Surrogate-model predictions

{"formula": "monoclinic HfO2", "sg": "P21/c", "case": "Na substituting for Hf adjacent to interstitial O", "xc": "estimated HSE06", "pair binding energy (Na_Hf(-1) + O_i(+2) → Na_Hf–O_i(+1)) [eV]": 1.95}
{"formula": "α-GaN", "case": "In on Ga's site next to Y on Ga's site", "xc": "estimated HSE06", "binding energy in the neutral charge state [eV]": -0.05}